Estimates, from a fitted model

For each compound: ML-estimated elastic constant C11 [GPa]; ML-estimated Debye characteristic temperature [K]
lithium nickel chloride LiNiCl3 is 51 248
Mg3In2Si3O12 is 255 606
CdCl is 30.7 160
V-Cr compound V0.9Cr0.1 is 258 408
iron manganese germanide Fe2.97Mn0.33Ge (P63/mmc, hexagonal) is 206 381
Ce-Mn-Mg compound Ce4MnMg is 46.4 165
sodium calcium fluoride NaCaF3 is 118 465
B2 C1 Fe2 Ho1 is 317 478
titanium platinum fluoride TiPtF6 is 39.2 257
Be4Te3S is 112 372
I-42d AgBSe2 is 107 218
Nd-Tb compound Nd0.95Tb0.05 is 55 161
Ge1 Lu5 O14 Y3 is 256 426
molybdenum arsenide Mo3As7 (Im-3m, cubic) is 251 398
ordered Rb0.5Cs0.5Cl is 36.9 165
Mn-Rh compound Mn2.52Rh4.48 is 262 391